A fitted model's guesses for real and hypothetical materials:

crystal & space group & method & remark & result \\
\hline
cubic La$_2$O$_3$(110) contacted by δ-NbN(100) & - & ML-r²SCAN+rVV10 with HSE06 band edges & this method failed a lab check & electron barrier 1.10 eV \\
hexagonal LaNbSn$_3$(10$\bar{1}$3) slab & P6$_3$/mmc, No. 194 & ML-r²SCAN & - & surface energy 0.96 J/m² \\
film of Au(111) on LaOBr(001) & - & ML-r²SCAN+rVV10 with HSE06 band edges & - & electron barrier 2.13 eV \\
amorphous Mg$_{41}$Ti$_{59}$ alloy & - & ML-r²SCAN+rVV10 & a learned potential made the glass & density 3.27 g/cm³ \\
VMnMoAl & F-43m & ML-r²SCAN & - & formation energy -0.20 eV per atom \\
orthorhombic Cu$_3$SrZn & Imma, No. 74 & ML-r²SCAN & - & shear modulus 23.3 GPa \\
a-HfO$_2$/Pt$_3$Bi interface & - & ML-r²SCAN & a learned potential made the glass & unrelaxed work of separation 0.58 J/m² \\
Sr$_{0.5}$Pb$_{0.5}$SnO$_3$/SrHf$_{0.75}$Ti$_{0.25}$O$_3$ heterostructure grown on SrZrO$_3$(001) & - & an ML model of a dielectric-dependent hybrid + spin-orbit coupling & this method failed a lab check & electron barrier from the first layer into the second 0.94 eV \\
tetragonal Rh$_3$TaTi$_4$(112) slab & P4/mmm, No. 123 & ML-r²SCAN & - & surface energy 2.11 J/m² \\
orthorhombic Ca$_2$LaN$_4$Nb & Pmn2$_1$, No. 31 & ML-r²SCAN & - & mean electron effective mass 1.13 electron masses \\
cubic NNi$_2$Zr$_4$ & Fd$\bar{3}$m, No. 227 & ML-r²SCAN & without LO-TO splitting & highest zone-center phonon frequency 501 cm⁻¹ \\
monoclinic S$_8$Sn$_3$Ta$_2$ & C2/c, No. 15 & ML-HSE & - & formation energy -0.74 eV per atom \\